{"compound": "Fr2LiCrH6", "space_group": "P-3m1", "method": "ML-r2SCAN shifted to the HSE06 gap", "refractive index perpendicular to the c axis at 589 nm": 1.78}
{"compound": "Cs₆UO₆", "space_group": "R3̄, #148", "method": "ML-r2SCAN shifted to the HSE06 gap", "refractive index perpendicular to the c axis at 589 nm": 1.89}
{"compound": "NaTlLi₂Te₂", "space_group": "P3̄m1, #164", "method": "ML-r2SCAN shifted to the HSE06 gap+SOC", "refractive index perpendicular to the c axis at 589 nm": 3.37}
{"compound": "Ba₂SiF₈", "space_group": "I4/mmm, #139", "method": "ML-r2SCAN+U shifted to the HSE06 gap", "refractive index perpendicular to the c axis at 589 nm": 1.47}
{"compound": "Zn2InSbO6", "space_group": "R3", "method": "ML-r2SCAN shifted to the HSE06 gap", "refractive index perpendicular to the c axis at 589 nm": 2.03}
{"compound": "Sr₄Bi₂O", "space_group": "I4/mmm, #139", "method": "ML-r2SCAN+rVV10 shifted to the HSE06 gap", "refractive index perpendicular to the c axis at 589 nm": 3.52}
{"compound": "Na₆SeO₆", "space_group": "R3̄, #148", "method": "ML-r2SCAN shifted to the HSE06 gap", "refractive index perpendicular to the c axis at 589 nm": 1.73}
{"compound": "Ba3CaSn2O6", "space_group": "P-3m1", "method": "ML-r2SCAN shifted to the HSE06 gap", "refractive index perpendicular to the c axis at 589 nm": 2.29}
{"compound": "Ra₂GdCrO₆", "space_group": "I4/mmm, #139", "method": "ML-r2SCAN+U shifted to the HSE06 gap", "refractive index perpendicular to the c axis at 589 nm": 2.57}
{"compound": "FeGa2S4", "space_group": "I-4", "method": "ML-r2SCAN shifted to the HSE06 gap", "refractive index perpendicular to the c axis at 589 nm": 2.29}
{"compound": "CsZnP₃O₉", "space_group": "R32, #155", "method": "ML-r2SCAN shifted to the HSE06 gap", "refractive index perpendicular to the c axis at 589 nm": 1.57}
{"compound": "YbGa2RuH8", "space_group": "P-3m1", "method": "ML-r2SCAN shifted to the HSE06 gap", "refractive index perpendicular to the c axis at 589 nm": 2.66}